Estimates, from a fitted model

For each compound: ML-estimated band gap [eV]; ML-estimated Debye temperature [K]
Zn9Ca6As10 is 1.2 320
ErBa3Se4Cl (I4/mcm) is 2.9 200
V0.25Al0.75TeO4 is 3.2 400
Cs4Rb2Hg2PtBr14 is 2.0 110
Na1.92Li0.08KSb is 1.1 240
Ba3P3.5As0.5O13 is 6.5 350
Mg0.77Ni0.23Al2O4 (Fd-3m) is 4.9 860
MgSrBaAs2 (Cmc21) is 1.4 250
Sb0.99As0.01OsSe is 0.70 340
PtSeS is 0.9 230
CdS0.25O0.75 (P63mc) is 1.8 230
AgGa3Te5 is 1.2 190
LiGeB6 is 2.3 950
Cs0.8K0.2Ca2Nb3O10 is 3.5 420
InTi2KO6 is 3.4 500
Nb2HfO7 is 3.5 450
Al2Li2GeTe6 is 1.2 190
strontium gadolinium tantalate is 4.7 410
WBi2Ba3O9 (P-3c1) is 2.7 270
CeV0.1BiP1.9O8 is 3.0 390
HgCN1.8O0.2 is 3.1 160
potassium metatitanate (C2/c) is 4.2 360
ZnS0.09Te0.91 is 2.2 230
In0.03Ga0.97As is 1.4 340
Hf1.84NiSn0.16S5 is 1.0 270
Cu0.264Na0.616Ag0.1InS2 is 2.0 250
HgSnNa2Te4 is 0.9 130
CdGa1.9La0.1O4 is 3.7 410
Hf0.7Zr0.3O2 is 5.2 500
Ba0.09Sr2.91N0.92O0.06Sb is 1.2 280
SrGe2Sb2 is 0.47 240
TaCs3GeS5 is 2.7 150